Estimates, from a fitted model

# ML-estimated band gap [electron volts]; ML-estimated fusion temperature [kelvin]; ML-estimated static dielectric constant
CeSbS2O, 0.97 1400 42.9
RuSe0.4S1.6, 1.25 1800 17.0
zinc aluminum chromium oxide (Zn0.422Al0.2478Cr0.1652O) (F-43m), 3.77 2100 10.0
samarium dysprosium oxide (Sm1.94Dy0.06O3), 4.90 2500 17.4
Cu2SrSnSe4, 1.59 1100 12.9
KTl0.336Na0.504Br3, 2.42 640 8.6
Rb6YbB3O9, 3.48 1300 8.0
MnO1.8Br0.2, 1.58 1500 11.1